Formula  Theory  Remark  Valence band offset of the first layer with respect to the second layer [eV]
β-(In<sub>0.125</sub>Ga<sub>0.875</sub>)<sub>2</sub>O<sub>3</sub>–β-Al<sub>1.25</sub>In<sub>0.25</sub>Ga<sub>0.5</sub>O<sub>3</sub> heterointerface, strained to β-Ga<sub>2</sub>O<sub>3</sub> (−201)  an ML model of a dielectric-dependent hybrid+SOC  this method failed a lab check  0.3
CaZrO3/KNbO3 on BiSc0.25In0.75O3(001)  an ML model of a dielectric-dependent hybrid+SOC  this method failed a lab check  -0.6
BiAl0.5Sc0.5O3/BiScO3 heterostructure on Ba0.5Sr0.5TiO3(001)  an ML model of a dielectric-dependent hybrid+SOC  this method failed a lab check  -0.2
SrTiO<sub>3</sub>–AgTaO<sub>3</sub> heterointerface, strained to CaHfO<sub>3</sub> (001)  an ML model of a dielectric-dependent hybrid+SOC  this method failed a lab check  -0.3
K<sub>0.5</sub>Na<sub>0.5</sub>NbO<sub>3</sub>–AgNbO<sub>3</sub> heterointerface, strained to LaIn<sub>0.5</sub>Lu<sub>0.5</sub>O<sub>3</sub> (001)  an ML model of a dielectric-dependent hybrid+SOC  this method failed a lab check  -0.4
Ca<sub>0.5</sub>Pb<sub>0.5</sub>TiO<sub>3</sub>–Ba<sub>0.5</sub>Sr<sub>0.5</sub>TiO<sub>3</sub> heterointerface, strained to LaScO<sub>3</sub> (001)  an ML model of a dielectric-dependent hybrid+SOC  this method failed a lab check  0.8
β-(In<sub>0.125</sub>Ga<sub>0.875</sub>)<sub>2</sub>O<sub>3</sub>–β-AlIn<sub>0.5</sub>Ga<sub>0.5</sub>O<sub>3</sub> heterointerface, strained to β-Ga<sub>2</sub>O<sub>3</sub> (−201)  an ML model of a dielectric-dependent hybrid+SOC  this method failed a lab check  -0.1
LaScO3/LaAl0.5Sc0.5O3 on SrHfO3(001)  an ML model of a dielectric-dependent hybrid+SOC  this method failed a lab check  -0.1
KTaO<sub>3</sub>–PbHfO<sub>3</sub> heterointerface, strained to SrTiO<sub>3</sub> (001)  an ML model of a dielectric-dependent hybrid+SOC  this method failed a lab check  -1.1
β-(Al<sub>0.375</sub>Ga<sub>0.625</sub>)<sub>2</sub>O<sub>3</sub>–β-Al<sub>0.5</sub>In<sub>0.5</sub>GaO<sub>3</sub> heterointerface, strained to β-AlGaO<sub>3</sub> (010)  an ML model of a dielectric-dependent hybrid+SOC  this method failed a lab check  -0.3
β-(In<sub>0.125</sub>Ga<sub>0.875</sub>)<sub>2</sub>O<sub>3</sub>–β-Al<sub>0.25</sub>In<sub>0.5</sub>Ga<sub>1.25</sub>O<sub>3</sub> heterointerface, strained to β-Al<sub>1.25</sub>Ga<sub>0.75</sub>O<sub>3</sub> (010)  an ML model of a dielectric-dependent hybrid+SOC  this method failed a lab check  -0.2
β-Al1.5In0.25Ga0.25O3/β-Al1.25Ga0.75O3 on β-Al1.25In0.25Ga0.5O3(010)  an ML model of a dielectric-dependent hybrid+SOC  this method failed a lab check  -0.1
BiIn<sub>0.75</sub>Lu<sub>0.25</sub>O<sub>3</sub>–SrHfO<sub>3</sub> heterointerface, strained to Ba<sub>0.5</sub>Sr<sub>0.5</sub>Sn<sub>0.25</sub>Ge<sub>0.75</sub>O<sub>3</sub> (001)  an ML model of a dielectric-dependent hybrid+SOC  this method failed a lab check  1.3
β-Ga<sub>2</sub>O<sub>3</sub>–β-Al<sub>0.75</sub>In<sub>0.5</sub>Ga<sub>0.75</sub>O<sub>3</sub> heterointerface, strained to β-Al<sub>0.25</sub>Ga<sub>1.75</sub>O<sub>3</sub> (010)  an ML model of a dielectric-dependent hybrid+SOC  this method failed a lab check  -0.1
Na0.5Ag0.5TaO3/K0.5Ag0.5TaO3 on KNbO3(001)  an ML model of a dielectric-dependent hybrid+SOC  this method failed a lab check  0.2
SrSnO3/Ba0.5Pb0.5TiO3 on AgTaO3(001)  an ML model of a dielectric-dependent hybrid+SOC  this method failed a lab check  -1.7
β-(Al<sub>0.75</sub>In<sub>0.25</sub>)<sub>2</sub>O<sub>3</sub>–β-AlIn<sub>0.25</sub>Ga<sub>0.75</sub>O<sub>3</sub> heterointerface, strained to β-AlGaO<sub>3</sub> (001)  an ML model of a dielectric-dependent hybrid+SOC  this method failed a lab check  -0.1
β-Al<sub>0.75</sub>In<sub>0.5</sub>Ga<sub>0.75</sub>O<sub>3</sub>–β-AlGaO<sub>3</sub> heterointerface, strained to β-AlIn<sub>0.5</sub>Ga<sub>0.5</sub>O<sub>3</sub> (−201)  an ML model of a dielectric-dependent hybrid+SOC  this method failed a lab check  0.4
AgTaO3/Sr0.5Pb0.5HfO3 on Sr0.5Pb0.5HfO3(001)  an ML model of a dielectric-dependent hybrid+SOC  this method failed a lab check  -0.2
LaAl<sub>0.25</sub>Lu<sub>0.75</sub>O<sub>3</sub>–Sr<sub>0.5</sub>Ca<sub>0.5</sub>Hf<sub>0.75</sub>Sn<sub>0.25</sub>O<sub>3</sub> heterointerface, strained to KTaO<sub>3</sub> (001)  an ML model of a dielectric-dependent hybrid+SOC  this method failed a lab check  1.1
β-(Al<sub>0.375</sub>Ga<sub>0.625</sub>)<sub>2</sub>O<sub>3</sub>–β-Al<sub>0.5</sub>In<sub>0.5</sub>GaO<sub>3</sub> heterointerface, strained to β-Al<sub>0.5</sub>Ga<sub>1.5</sub>O<sub>3</sub> (−201)  an ML model of a dielectric-dependent hybrid+SOC  this method failed a lab check  -0.6
Y<sub>0.5</sub>Bi<sub>0.5</sub>Al<sub>0.5</sub>Lu<sub>0.5</sub>O<sub>3</sub>–KTa<sub>0.5</sub>Nb<sub>0.5</sub>O<sub>3</sub> heterointerface, strained to KTaO<sub>3</sub> (001)  an ML model of a dielectric-dependent hybrid+SOC  this method failed a lab check  1.0
AgTaO3/LaAl0.75In0.25O3 on PbHfO3(001)  an ML model of a dielectric-dependent hybrid+SOC  this method failed a lab check  0.6
BaSn0.25Ti0.75O3/Ba0.5Pb0.5TiO3 on SrTiO3(001)  an ML model of a dielectric-dependent hybrid+SOC  this method failed a lab check  -1.1
β-Al<sub>0.5</sub>In<sub>0.25</sub>Ga<sub>1.25</sub>O<sub>3</sub>–β-AlGaO<sub>3</sub> heterointerface, strained to β-Al<sub>1.25</sub>In<sub>0.5</sub>Ga<sub>0.25</sub>O<sub>3</sub> (001)  an ML model of a dielectric-dependent hybrid+SOC  this method failed a lab check  0.2
KNbO3/PbSn0.5Ti0.5O3 on YGa0.25Lu0.75O3(001)  an ML model of a dielectric-dependent hybrid+SOC  this method failed a lab check  -0.7
AgNbO3/LaAl0.25In0.75O3 on K0.5Na0.5NbO3(001)  an ML model of a dielectric-dependent hybrid+SOC  this method failed a lab check  0.6
K<sub>0.5</sub>Na<sub>0.5</sub>NbO<sub>3</sub>–YGaO<sub>3</sub> heterointerface, strained to PbSnO<sub>3</sub> (001)  an ML model of a dielectric-dependent hybrid+SOC  this method failed a lab check  0.3
YAl0.5Sc0.5O3/SrTi0.75Ge0.25O3 on Y0.5Bi0.5Sc0.75Lu0.25O3(001)  an ML model of a dielectric-dependent hybrid+SOC  this method failed a lab check  -0.3
PbSnO<sub>3</sub>–Ba<sub>0.5</sub>Ca<sub>0.5</sub>ZrO<sub>3</sub> heterointerface, strained to CaHfO<sub>3</sub> (001)  an ML model of a dielectric-dependent hybrid+SOC  this method failed a lab check  0.9
La<sub>0.5</sub>Bi<sub>0.5</sub>Al<sub>0.75</sub>Sc<sub>0.25</sub>O<sub>3</sub>–LaGaO<sub>3</sub> heterointerface, strained to NdGaO<sub>3</sub> (001)  an ML model of a dielectric-dependent hybrid+SOC  this method failed a lab check  0.5
β-Al0.75Ga1.25O3/β-Al0.5In0.25Ga1.25O3 on β-Al1.5Ga0.5O3(010)  an ML model of a dielectric-dependent hybrid+SOC  this method failed a lab check  -0.1